Output of a DFT surrogate for possibly hypothetical materials (not calculations).

Calculations on a cubic CdSe(110)/orthorhombic InI(111) stack with ML-r2SCAN+rVV10 with HSE06 band edges yield a valence offset (film less substrate) of -0.9 eV.

Calculations on a cubic KBr(100)/tetragonal CuInSe2(101) stack with ML-r2SCAN+rVV10 with HSE06 band edges yield a valence offset (film less substrate) of -1.9 eV.

Calculations on a rock-salt NaI(100)/rhombohedral AlF3(01-12) stack with ML-r2SCAN+rVV10 with HSE06 band edges yield a valence offset (film less substrate) of 6.0 eV.

Calculations on a trigonal BaMg2As2(0001)/rhombohedral LiRhO2(0001) stack with ML-r2SCAN+rVV10 with HSE06 band edges yield a valence offset (film less substrate) of 2.0 eV.

With ML-r2SCAN+rVV10 with HSE06 band edges, we obtain for a tetragonal Ca4Sb2O(001)/TiO2(100) [P4_2/mnm] stack, lattice match 2 a valence offset (film less substrate) of 3.2 eV.

Calculations on a hexagonal CuI(10-10)/cubic AlP(110) stack, lattice match 2 with ML-r2SCAN+rVV10 with HSE06 band edges yield a valence offset (film less substrate) of 0.7 eV.

With ML-r2SCAN+rVV10 with HSE06 band edges, we obtain for Pnnm RuAs2(010) on P212121 As2O5(100), fit 2 a valence offset (film less substrate) of 2.6 eV.

Calculations on a monoclinic Ta2O5(100)/hexagonal ZnO(11-20) stack with ML-r2SCAN+rVV10 with HSE06 band edges yield a valence offset (film less substrate) of -0.5 eV.